ML-r2SCAN+rVV10 predicts that amorphous 46.2B2O3·46.2Bi2O3·7.7GeO2 (remark: a learned potential made the glass) has an E-modulus of 48.0 GPa. ML-r2SCAN+rVV10 gives CaMgSb2Sn (Cmc21) a modulus of rigidity of 18.8 GPa. ML-HSE gives Ba2La2O5 (Cmcm) (remark: without LO-TO splitting) a highest phonon wavenumber at q = 0 (without LO–TO splitting) of 539 cm⁻¹. ML-r2SCAN+rVV10 with HSE06 band edges predicts that P-4m2 InGaP2(100) [zincblende (110)] on P63mc ZnO(11-20), fit 2 has a valence band offset Ev(InGaP2) − Ev(ZnO) of 1.72 eV.